Estimates, from a fitted model

# ML-estimated bulk modulus B [GPa]
ScTaO4 | 200
TiMg2 | 59
CaCuLa₂O₅ | 120
Mo3Sb5.2Te1.8 | 110
ZrSnO | 110
O₉Tb₄Tm₂ | 150
B₂Se₄Sr | 34
MoNbNi | 240
Y₀.₀₃Ti₀.₉₇Ru₀.₉₆₇ | 220
Ba₂Sn | 22
Zr4AlN3 | 200
HfP3 | 120
GaHg₂In | 45
Be₂Fe₆Mn₃O₂₄V₄ | 120
PrOIr | 170
Ba₇Ge₂HfO₅ | 54
Fe₄Ti | 160
FSSc | 78
bismuth diselenide | 34
Fm-3m Ba2FeH6 | 42
PNbS4 | 22
Cr₃In₂O₁₂ | 29
Al₂Mg₂N₄Sr | 130
P-3c1 Nb₂O₉Pt₄ | 190